All values below are estimates from a machine-learned model of what the named method would give, not calculations or measurements. Some random noise has been added.

[ML-HSE06] The neutral-pair binding energy (positive when the pair is more stable than its separate neutral parts) for an extra Ni atom between lattice sites paired with a single La atom replacing Ge at nearest-neighbour distance in germanium is about 1.89 eV.
When the defect in Ge made by adding a single Mn interstitial to the vacancy-dopant cluster Zn2V (remark: all defects neutral) is treated with ML-HSE06, the incremental interstitial binding energy is 2.0 eV.
The stepwise interstitial binding energy that ML-HSE06 assigns to one Na atom in an interstitial position trapped by the vacancy-dopant cluster Zn3V in germanium (remark: all defects neutral) is about 1.9 eV.
Checked the ML-HSE06 total binding energy (fully separated minus clustered, neutral charge states throughout) for the vacancy-centred Be2Zn2V cluster in Ge and got 3.1 eV.
Applied to a pair of adjacent defects in SiGe, ordered as zinc blende (the real alloy is random) comprising Sn on the Ge sublattice and Au substituting for Ge, ML-HSE06 gives the neutral binding energy (referenced to the two isolated neutral defects, positive if pairing is favoured) as 0.2 eV.
The table lists the ML-HSE06 interstitial binding energy (relative to the existing neutral cluster and a distant neutral interstitial, positive if bound) for Fe at an interstitial site added to the Bi4V complex in germanium as 0.5 eV.
As for Al on the Si sublattice in the first coordination shell of substitutional Au on the Ge site in SiGe, ordered as zinc blende (the real alloy is random), the pair stabilization energy (energy saved by combining two neutral defects into a neutral complex) with ML-HSE06 comes out at 0.5 eV.
Next is the Ni interstitial bound to a single S4V defect in Ge (Fd-3m), where ML-HSE06 puts the interstitial detachment energy (cost of moving the added interstitial far from the cluster, all species neutral) at 1.1 eV.
With the ML-HSE06 functional, the binding energy (cost of moving the two defects far apart, all species neutral) for an extra Ag atom between lattice sites with the Au-on-Si substitution as its nearest neighbour in SiGe (F-43m) works out to 1.2 eV.
Within the ML-HSE06 approximation, the complex binding energy (sum of the two neutral formation energies minus that of the neutral pair) for a single Ta atom replacing Ge immediately neighbouring the Ag_Ge substitutional defect in SiGe takes the value about 1.1 eV.
As for a pair of adjacent defects in SiGe, ordered as zinc blende (the real alloy is random) comprising O substituting for Si and Cr on the Ge sublattice, the complex binding energy (sum of the two neutral formation energies minus that of the neutral pair) with ML-HSE06 comes out at 2.3 eV.
ML-HSE06 | an extra H atom between lattice sites added to a cluster of three Se substituted next to a vacancy in Ge | trap binding energy (last interstitial only, all species neutral, positive if trapped) | 2.29 eV
For the interstitial trapping energy (energy before capture minus energy after, neutral charge states throughout) of the Ag interstitial trapped by a vacancy whose nearest neighbours include four C in silicon, ML-HSE06 yields 3.7 eV.
With ML-HSE06, the pair binding energy (neutral charge states, negative if unbound) for an interstitial Pt atom directly beside substitutional Cr on the Ge site in Ge (Fd-3m) is 1.6 eV.
According to ML-HSE06, the complex binding energy (sum of the two neutral formation energies minus that of the neutral pair) for a substitutional Ta atom and a vacancy on neighbouring sites in Ge equals 2.6 eV.
The predicted pairing energy (isolated neutral defects minus neutral pair, positive if bound) for a single Cu interstitial in the first coordination shell of Li at an interstitial site in silicon, using ML-HSE06, is 0.77 eV.
Entry for Ca on a host lattice site as a nearest neighbour of the Cu_i defect in Ge: ML-HSE06 pairing energy (isolated neutral defects minus neutral pair, positive if bound) = about 2.5 eV.
For the vacancy-dopant cluster binding energy (amount by which the neutral cluster lies below all its isolated neutral parts) for the dopant-decorated vacancy S2MgV in silicon, the ML-HSE06 value is 7.65 eV.
